compound; space group; case; theory; surface energy [J/m2]
InAsTe3; P21/m; (102) facet; ML-r2SCAN; 0.14